Surrogate-model predictions

When a hexagonal Zr(101̄0)/orthorhombic Nb₂C(201) junction is calculated with ML-predicted r2SCAN+rVV10, the separation work is 4.7 J m⁻². We ran ML-predicted r2SCAN+rVV10 on a bcc Ta(100)/cubic NaCl(110) junction (remark: this method failed a lab check: work of separation) and found that its separation work is 0.8 J m⁻². We ran ML-predicted r2SCAN+rVV10 on a hexagonal Zr(101̄1)/hexagonal Ru₂B₃(101̄0) junction and found that its separation work is 5.1 J m⁻². When Fm-3m VN(100) on Pmc21 InGaN2(010) [wurtzite (10-10)] is calculated with ML-predicted r2SCAN+rVV10 (remark: this method failed a lab check: work of separation), the separation work is 1.8 J m⁻². When a cubic BAs(111)A/orthorhombic AlTaO₄(001) junction is calculated with ML-predicted r2SCAN+rVV10, the separation work is 1.6 J m⁻². When the Ti(0001)/CaWO₄(112) (scheelite structure) interface is calculated with ML-predicted r2SCAN+rVV10 (remark: this method failed a lab check: a work of adhesion's change between two substrates), the ideal work of separation (W_sep) is 2.3 J m⁻². When a cubic BaSnO₃(110)/rhombohedral InGaZnO₄(112̄0) junction is calculated with ML-predicted r2SCAN+rVV10, the separation work is 1.5 J m⁻². When P-6m2 MoP(0001) on I4/mcm CuAl2(101) is calculated with ML-predicted r2SCAN+rVV10, the separation work is 4.1 J m⁻². When the Na(110)/SnO₂(101) (rutile structure) interface is calculated with ML-predicted r2SCAN+rVV10 (remark: this method failed a lab check: a work of adhesion's change between two substrates), the ideal work of separation (W_sep) is 2.1 J m⁻². We ran ML-predicted r2SCAN+rVV10 on P6/mmm YSi2(10-10) on Fd-3m Ge(111) (remark: this method failed a lab check: work of separation) and found that its separation work is 1.4 J m⁻². We ran ML-predicted r2SCAN+rVV10 on Pnma SrHfO3(001) on F-43m InSb(110) and found that its separation work is 0.7 J m⁻². When a rhombohedral SbI₃(011̄2)/orthorhombic V₂MoO₈(010) junction is calculated with ML-predicted r2SCAN+rVV10, the separation work is 0.4 J m⁻². When Pm-3m ErMg(100) on Fd-3m Si(100) is calculated with ML-predicted r2SCAN+rVV10 (remark: this method failed a lab check: work of separation), the separation work is 3.9 J m⁻². We ran ML-predicted r2SCAN+rVV10 on a SiO₂(110) (I4̄2d)/tetragonal TeO₂(110) junction and found that its separation work is 1.4 J m⁻². When the La(111)/Ga₂O₃(112̄0) (corundum structure) interface is calculated with ML-predicted r2SCAN+rVV10 (remark: this method failed a lab check: a work of adhesion's change between two substrates), the ideal work of separation (W_sep) is 3.2 J m⁻². When a tetragonal CuAu(001)/cubic V₃Sn(100) junction is calculated with ML-predicted r2SCAN+rVV10, the separation work is 3.8 J m⁻². We ran ML-predicted r2SCAN+rVV10 on a tetragonal Zr₃Te(110)/cubic ZnS(100) junction (remark: this method failed a lab check: work of separation) and found that its separation work is 3.2 J m⁻². We ran ML-predicted r2SCAN+rVV10 on a fcc Al(100)/cubic YP(100) junction and found that its separation work is 1.1 J m⁻². When an orthorhombic Bi₂S₃(100)/orthorhombic PtO₂(100) junction is calculated with ML-predicted r2SCAN+rVV10, the separation work is 1.2 J m⁻². When a tetragonal Ti₅Si₄(001)/B2 TiTc(110) junction is calculated with ML-predicted r2SCAN+rVV10, the separation work is 3.8 J m⁻². When a cubic SrMg(100)/hexagonal LiPd(0001) junction is calculated with ML-predicted r2SCAN+rVV10, the separation work is 2.6 J m⁻². When a hcp Os(101̄0)/tetragonal Ta₂B(211) junction is calculated with ML-predicted r2SCAN+rVV10, the separation work is 6.2 J m⁻². We ran ML-predicted r2SCAN+rVV10 on a hexagonal Zr(0001)/TiSi₂(111) (Fddd) junction and found that its separation work is 3.5 J m⁻². When I41/amd Mg2NF(001) on F-43m CuI(110) is calculated with ML-predicted r2SCAN+rVV10, the separation work is 0.5 J m⁻². When Im-3m W(110) on P6/mmm FeSn(0001) is calculated with ML-predicted r2SCAN+rVV10, the separation work is 4.7 J m⁻². When a trigonal Ti₃O(101̄0)/hexagonal BN(0001) junction is calculated with ML-predicted r2SCAN+rVV10 (remark: this method failed a lab check: work of separation), the separation work is 0.6 J m⁻². We ran ML-predicted r2SCAN+rVV10 on P63/mcm Ti5Si3(10-10) on I4/mcm Fe2B(001) and found that its separation work is 4.8 J m⁻². We ran ML-predicted r2SCAN+rVV10 on the Fe(110)/AlPO₄(101̄2) (berlinite structure) interface (remark: this method failed a lab check: a work of adhesion's change between two substrates) and found that its ideal work of separation (W_sep) is 1.4 J m⁻². When a tetragonal ZnGeP₂(100)/wolframite NiWO₄(120) junction is calculated with ML-predicted r2SCAN+rVV10, the separation work is 0.9 J m⁻². We ran ML-predicted r2SCAN+rVV10 on Pm-3m AuZn(111) on Fm-3m KF(100) (remark: this method failed a lab check: work of separation) and found that its separation work is 0.5 J m⁻². When P63/mmc Hf(10-10) on I4/mmm Gd2BiO2(103) is calculated with ML-predicted r2SCAN+rVV10, the separation work is 3 J m⁻². We ran ML-predicted r2SCAN+rVV10 on Fm-3m Pt(100) on P63/mmc Mg(10-10) and found that its separation work is 4.6 J m⁻².